compound	symmetry	case	method	remark	result
Lu₆SeS₄	C2/m	-	ML-r2SCAN+rVV10	-	shear modulus 48.5 GPa
amorphous tantalum magnesium hafnium oxide (Mg/(Ta+Mg+Hf) = 0.1, Hf/(Ta+Mg+Hf) = 0.03)	-	-	ML-r2SCAN+rVV10	a learned potential made the glass	density 7.42 g/cm³
DyPd₂Ge₂ (114) surface	I4/mmm	-	ML-DFT (r2SCAN)	-	surface energy 1.20 J/m2
Ru(10-11)/single-layer HfS₂ contact	-	-	ML-r2SCAN+rVV10	-	unrelaxed work of separation 1.88 J/m²
YbIn(110)/MgSb₂O₆(100) interface	-	-	ML-r2SCAN+rVV10	this method failed a lab check	work of separation 3.44 J/m²
Na₄WSe₄S (100) surface	P4/nmm	-	ML-DFT (r2SCAN)	-	surface energy 0.20 J/m2
amorphous Si-Zr-O-N (cation ratio Si:Zr = 90:10, N/(N+O) = 0.16)	-	-	ML-r2SCAN+rVV10	a learned potential made the glass	density 2.63 g/cm³
Ge₄SbTe₅Rh₂Se₄	Pmmm	-	ML-r2SCAN+rVV10	-	estimated band gap 0.00 eV
ScInS2	P63/mmc	(0001) surface	ML-DFT (r2SCAN)	-	ionization energy 4.78 eV
Zr	P6/mmm	Mg in dilute solid solution	ML-DFT (r2SCAN)	-	heat of solution from its element 0.26 eV
Ag₂SiTe₃ (010) surface	Cc	from the bulk band edges	ML-DFT (r2SCAN)	-	ionization energy 5.10 eV
ScOF2	P1	-	ML-r2SCAN+U	-	formation energy -3.52 eV/atom
junction between CdS₁₋ₓTeₓ (x = 0.0625) and In₀.₁₂₅Al₀.₈₇₅As₀.₈₁₂₅Sb₀.₁₈₇₅, (001) orientation, at the in-plane lattice constant of InP	-	-	ML-HSE06 + spin-orbit coupling	this method failed a lab check	electron barrier from the first layer into the second 0.92 eV
amorphous zirconium tantalum oxide (Ta/(Zr+Ta) = 0.12)	-	-	ML-r2SCAN+rVV10	a learned potential made the glass	Young's modulus 135 GPa
ZrIn₆Co₃Sn₃ (010) surface	I2₁2₁2₁	-	ML-DFT (r2SCAN)	-	work function 4.23 eV
junction between Zn₀.₈₁₂₅Mg₀.₁₈₇₅Se₀.₁₈₇₅Te₀.₈₁₂₅ and AlSb, (110) orientation, at the in-plane lattice constant of InAs	-	-	ML-HSE06 + spin-orbit coupling	this method failed a lab check	hole barrier from the first layer into the second -0.75 eV
amorphous N2O5 on GaN	-	-	ML-r2SCAN with hybrid band edges	a learned potential made the glass; this method failed a lab check	electron barrier 2.66 eV
NaSiBO₄	P1	-	ML-DFT (r2SCAN)	-	hole mass 5.4 m_e
CoGa on top of a-ZrO₂, interfacial oxygen 2 nm⁻²	-	-	ML-DFT (r2SCAN)	a learned potential made the glass	unrelaxed work of separation 1.86 J/m²
amorphous H60La28Mg9K3 oxide	-	-	ML-r2SCAN with HSE06's shift	a learned potential made the glass; this method failed a lab check	estimated Tauc gap 5.34 eV
ScAs on 4H-SiC(0001)	-	-	ML-r2SCAN with HSE06 band edges	this method failed a lab check	electron barrier 1.52 eV
Na₂W₂O₇	Cmce	-	ML-hybrid DFT (HSE06)	-	estimated band gap 5.38 eV
TlSe2	R-3m	-	ML-r2SCAN+rVV10	-	estimated band gap 0.00 eV
Zn₂HgCdS₄	Pm	-	ML-r2SCAN+rVV10, quasi-harmonic to first order	-	mean linear thermal expansion at 300 K by r2SCAN 5.6 10⁻⁶/K
Hf₃GeO₈	P-43m	antimony atom occupying a germanium lattice site, in the growth limit that most favours this defect	ML-r2SCAN with HSE06 band edges	further charges may be stable	formation energy with Fermi level in mid gap 0.60 eV
SrHfWO6	P312	-	ML-DFT (r2SCAN)	without LO-TO splitting	highest zone-center phonon frequency 776 cm-1
amorphous Ge63As17Se20	-	-	ML-r2SCAN with HSE06's shift	a learned potential made the glass; this method failed a lab check	estimated Tauc gap 0.47 eV
junction between AlₓGa₁₋ₓP (x = 0.625) and Al₀.₇₅Ga₀.₂₅As₀.₇₅P₀.₂₅, (110) orientation, at the in-plane lattice constant of Al₀.₈₁₂₅Ga₀.₁₈₇₅P	-	-	ML-HSE06 + spin-orbit coupling	this method failed a lab check	hole barrier from the first layer into the second -0.52 eV
LaLuAl4	R-3m	-	ML-r2SCAN+rVV10	-	estimated band gap 0.00 eV
Pt₃Sn(111) on top of Nb₂C(0001)	-	-	ML-r2SCAN+rVV10	this method failed a lab check	work of separation 4.87 J/m²
amorphous Sc–Ga–Te–Se (17 at.% Sc, 7 at.% Ga, 12 at.% Te and 64 at.% Se)	-	-	ML-hybrid DFT (HSE06)	a learned potential made the glass	estimated gap without tail states 1.88 eV
HfNi₂Ga/ZnSe(001) interface	-	-	ML-r2SCAN with HSE06 band edges	this method failed a lab check	electron barrier 0.96 eV